ML-r²SCAN predicts that amorphous La73Hf12Si8Zr7 oxynitride with 11% N (remark: a learned potential made the glass) has a dielectric constant κ (static) of 24.7.

ML-r²SCAN predicts that 84.9SiO2–7.5Ta2O5–7.5CaO glass (mol%) (remark: a learned potential made the glass) has a dielectric constant κ (static) of 5.53.

ML-r²SCAN gives amorphous Te55Cr42P3 oxide (remark: a learned potential made the glass) a dielectric constant κ (static) of 18.0.

ML-r²SCAN gives Te13Se87 glass (remark: a learned potential made the glass) a dielectric constant κ (static) of 11.3.

ML-r²SCAN gives 50Ta2O5–19.5Al2O3–30.5SrO glass (mol%) (remark: a learned potential made the glass) a dielectric constant κ (static) of 14.4.

ML-r²SCAN predicts that amorphous Al57As27Sn16 oxide (remark: a learned potential made the glass) has a dielectric constant κ (static) of 9.7.

ML-r²SCAN predicts that Si70H30 glass (2.269 g/cm3) (remark: a learned potential made the glass) has a dielectric constant κ (static) of 14.2.

ML-r²SCAN predicts that Si36Ag24Se40 glass (remark: a learned potential made the glass) has a dielectric constant κ (static) of 14.8.

ML-r²SCAN gives 82WO3–18TiO2 glass (mol%) (remark: a learned potential made the glass) a dielectric constant κ (static) of 13.1.

ML-r²SCAN predicts that 55ZrO2–38BaO–7TiO2 glass (mol%) (remark: a learned potential made the glass) has a dielectric constant κ (static) of 18.0.

ML-r²SCAN predicts that 61ZrO2–13Bi2O3–15.8PbO–10.2TiO2 glass (mol%) (remark: a learned potential made the glass) has a dielectric constant κ (static) of 24.3.

ML-r²SCAN gives 31.6B2O3–40.8GeO2–27.6TeO2 glass (mol%) (remark: a learned potential made the glass) a dielectric constant κ (static) of 7.02.

ML-r²SCAN gives amorphous Ba40Bi37Ga23 oxide (remark: a learned potential made the glass) a dielectric constant κ (static) of 15.0.

ML-r²SCAN predicts that amorphous Ge15Se54Nb31 (remark: a learned potential made the glass) has a dielectric constant κ (static) of 15.8.

ML-r²SCAN gives As35Se57S8 glass (remark: a learned potential made the glass) a dielectric constant κ (static) of 10.7.

ML-r²SCAN gives 66.3SiO2–17.9BaO–5.3B2O3–10.5TiO2 glass (mol%) (remark: a learned potential made the glass) a dielectric constant κ (static) of 6.78.

ML-r²SCAN predicts that 65.6TiO2–25.1SiO2–9.3Nb2O5 glass (mol%) (remark: a learned potential made the glass) has a dielectric constant κ (static) of 18.1.

ML-r²SCAN predicts that 69.5Al2O3–16.9HfO2–13.6CaO glass (mol%) (remark: a learned potential made the glass) has a dielectric constant κ (static) of 9.9.

ML-r²SCAN gives amorphous Ge47Sb16Bi28Se9 (remark: a learned potential made the glass) a dielectric constant κ (static) of 32.9.

ML-r²SCAN gives amorphous Al64Hf36 oxynitride with 58% N (remark: a learned potential made the glass) a dielectric constant κ (static) of 15.0.

ML-r²SCAN gives amorphous Ti56B32Si12 oxynitride with 24% N (remark: a learned potential made the glass) a dielectric constant κ (static) of 16.1.

ML-r²SCAN predicts that La16Se84 glass (remark: a learned potential made the glass) has a dielectric constant κ (static) of 14.5.

ML-r²SCAN gives amorphous Hf68Al17Si15 oxynitride with 45% N (remark: a learned potential made the glass) a dielectric constant κ (static) of 18.8.

ML-r²SCAN gives amorphous Al82Si12Hf6 oxynitride with 37% N (remark: a learned potential made the glass) a dielectric constant κ (static) of 9.8.

ML-r²SCAN predicts that amorphous Co oxide (remark: a learned potential made the glass) has a dielectric constant κ (static) of 13.8.

ML-r²SCAN gives amorphous La50Ta36Hf14 oxide (remark: a learned potential made the glass) a dielectric constant κ (static) of 21.6.

ML-r²SCAN gives amorphous Co52Zr18B18Si12 oxide (remark: a learned potential made the glass) a dielectric constant κ (static) of 11.6.

ML-r²SCAN predicts that amorphous SiBOxNy (Si:B = 58:42, O:N = 37:63) (remark: a learned potential made the glass) has a dielectric constant κ (static) of 5.85.

ML-r²SCAN gives 23.3In2O3–34.2SnO2–28.8ZrO2–13.7Al2O3 glass (mol%) (remark: a learned potential made the glass) a dielectric constant κ (static) of 15.6.

ML-r²SCAN gives 49.6Ta2O5–25.2HfO2–17.3BaO–7.9Lu2O3 glass (mol%) (remark: a learned potential made the glass) a dielectric constant κ (static) of 17.2.

ML-r²SCAN predicts that Ti0.94B0.06O1.09N0.587 glass (remark: a learned potential made the glass) has a dielectric constant κ (static) of 33.9.

ML-r²SCAN gives 37.2HfO2–31.7TiO2–21.9MgO–9.3Al2O3 glass (mol%) (remark: a learned potential made the glass) a dielectric constant κ (static) of 17.9.